Task: estimate the ML-HSE06 result for monoclinic Cd$_9$O$_2$Se$_7$ (P2$_1$).
Answer: predicted VBM–CBM gap 1.11 eV

Q: What does ML-HSE06 give for monoclinic Zn$_4$InPS$_4$ (P2$_1$)?
A: The predicted VBM–CBM gap is 2.71 eV.

Q: What does ML-HSE06 give for triclinic Cu$_2$Mn$_3$Cr(PO$_4$)$_6$ (P1)?
A: The predicted VBM–CBM gap is 1.93 eV.

Task: estimate the ML-HSE06 result for rhombohedral lithium calcium antimonide (Li$_4$CaSb$_2$) (R-3m).
Answer: predicted VBM–CBM gap 1.12 eV

Task: estimate the ML-HSE06 result for rhombohedral lithium indium sulfide (LiInS$_2$) (R-3m).
Answer: predicted VBM–CBM gap 2.67 eV

Q: What does ML-HSE06 give for monoclinic actinium bismuth cadmium selenide (AcBiCdSe$_4$) (P2/m)?
A: The predicted VBM–CBM gap is 1.51 eV.

Q: What does ML-HSE06 give for BaSbF (C2/m)?
A: The predicted VBM–CBM gap is 0.00 eV.

Q: What does ML-HSE06+D3 give for Sb2O3 (P-1)?
A: The predicted VBM–CBM gap is 3.41 eV.

Task: estimate the ML-HSE06 result for monoclinic C$_{12}$H$_{11}$ClO$_2$ (P2$_1$).
Answer: predicted VBM–CBM gap 4.06 eV

Q: What does ML-HSE06 give for monoclinic barium lanthanum fluoride (Ba$_2$LaF$_7$) (P2$_1$/c)?
A: The predicted VBM–CBM gap is 9.02 eV.

Task: estimate the ML-HSE06 result for monoclinic Cs$_8$O$_3$I$_2$ (C2/m).
Answer: predicted VBM–CBM gap 2.02 eV

Task: estimate the ML-HSE06 result for trigonal barium ruthenium oxide (BaRu$_2$O$_6$) (P-31m).
Answer: predicted VBM–CBM gap 2.25 eV

Q: What does ML-HSE06 give for triclinic MgZn$_4$SiPd$_2$O$_{11}$ (P-1)?
A: The predicted VBM–CBM gap is 2.73 eV.

Q: What does ML-HSE06 give for SrMg2Te3 (Pnma)?
A: The predicted VBM–CBM gap is 2.52 eV.

Q: What does ML-GW (G0W0 from r²SCAN) give for monoclinic lithium chromium oxide (Li$_2$Cr$_2$O$_7$) (C2/c)?
A: The predicted VBM–CBM gap is 5.07 eV.

Task: estimate the ML-HSE06 result for monoclinic Na$_2$Se$_2$O$_5$ (P2$_1$/m).
Answer: predicted VBM–CBM gap 4.83 eV

Q: What does ML-HSE06 give for tetragonal Ba$_4$LuGa$_7$SO$_{15}$ (P-42m)?
A: The predicted VBM–CBM gap is 3.90 eV.

Q: What does ML-DD-r²SCANH with spin-orbit coupling give for monoclinic magnesium vanadium rhodium antimonide (MgV$_2$Rh$_3$Sb$_3$) (Cc)?
A: The predicted VBM–CBM gap is 0.80 eV.

Q: What does ML-HSE06 give for monoclinic zinc beryllium indium telluride (Zn$_2$BeIn$_4$Te$_9$) (C2)?
A: The predicted VBM–CBM gap is 1.64 eV.

Task: estimate the ML-HSE06 result for orthorhombic barium palladium silicide (BaPd$_2$Si) (Pmm2).
Answer: predicted VBM–CBM gap 0.00 eV

Q: What does ML-HSE06 give for C9H9Cl2N3O3S (P-1)?
A: The predicted VBM–CBM gap is 4.06 eV.

Q: What does ML-HSE06 give for NiRhIr (I4mm)?
A: The predicted VBM–CBM gap is 0.00 eV.

Task: estimate the ML-HSE06 result for orthorhombic TiSeO$_4$ (Pna2$_1$).
Answer: predicted VBM–CBM gap 3.91 eV

Q: What does ML-HSE06 give for triclinic C$_{15}$H$_{18}$FeLiN (P-1)?
A: The predicted VBM–CBM gap is 4.33 eV.

Q: What does ML-HSE06 give for monoclinic BaPoF$_5$ (C2/c)?
A: The predicted VBM–CBM gap is 1.34 eV.

Q: What does ML-DD-r²SCANH with spin-orbit coupling give for orthorhombic SrCuScSe$_2$S (Cmcm)?
A: The predicted VBM–CBM gap is 1.77 eV.

Task: estimate the ML-HSE06 result for hexagonal ErLu$_2$H$_3$O$_3$ (P-6) (remark: 4f levels left out).
Answer: predicted VBM–CBM gap 4.49 eV

Task: estimate the ML-HSE06 result for monoclinic KPr(SeO$_4$)$_2$ (P2$_1$/c) (remark: 4f levels left out).
Answer: predicted VBM–CBM gap 5.97 eV

Q: What does ML-HSE06 give for Tl2InTaCl8 (P2/m)?
A: The predicted VBM–CBM gap is 1.33 eV.

Q: What does ML-HSE06 give for monoclinic bismuth gold telluride (BiAu$_3$Te$_4$) (Cm)?
A: The predicted VBM–CBM gap is 0.00 eV.

Task: estimate the ML-HSE06 result for trigonal indium nickel telluride (InNi$_2$Te$_3$) (P-3m1).
Answer: predicted VBM–CBM gap 0.00 eV

Q: What does ML-HSE06 give for monoclinic Sr$_5$V$_2$SnB$_2$O$_{16}$ (C2/c)?
A: The predicted VBM–CBM gap is 4.37 eV.